Properties predicted by machine learning (not first-principles results)

Task: estimate the ML-r²SCAN result for the Mg-Cd-In compound MgCdIn₂ (space group P4/mmm).
Answer: bulk resistivity at room temperature 7.3 μΩ-cm

Task: estimate the ML-r²SCAN result for La8YSc5Al2O24 (space group P-1).
Answer: predicted energy band gap 4.62 eV

Q: What does ML-r²SCAN give for the (101̄1) facet of Cs₂Sr(TeO₃)₂ (space group R3̄m)?
A: The valence band maximum below the vacuum level is 4.59 eV.

Task: estimate the ML-r²SCAN+rVV10 result for C₁₈H₁₂Sb₂SrIn₂ (space group P2₁/c).
Answer: incompressibility 22.4 GPa